Na3As (space group P63/mmc); ML-r2SCAN+rVV10; hole mass (along c): 4.1 m_e
Ni<sub>15</sub>PdSi<sub>8</sub>O<sub>32</sub> (space group C2/m); ML-r2SCAN+U; hole mass (along c): 6.3 m_e